Mo2RhIr5 in Amm2 | ML-r2SCAN | interband ε2 at 3 eV 35
V₅Mn₄Ir in P4/mmm, No. 123 | ML-r2SCAN | interband ε2 at 3 eV 21
Co₂CuAu₅ in I4/mmm, No. 139 | ML-r2SCAN | interband ε2 at 3 eV 10
Sc₅Mo₂C₇ in Cmmm, No. 65 | ML-r2SCAN | interband ε2 at 3 eV 13
Ni₇Pt₄Te in P4/mmm, No. 123 | ML-r2SCAN | interband ε2 at 3 eV 11
Ba₅Os₆Si in Immm, No. 71 | ML-r2SCAN | interband ε2 at 3 eV 12
Sb₄SP₃ in Pm, No. 6 | ML-r2SCAN | interband ε2 at 3 eV 20
Y₂NiAs in Cmcm, No. 63 | ML-r2SCAN+rVV10 | interband ε2 at 3 eV 10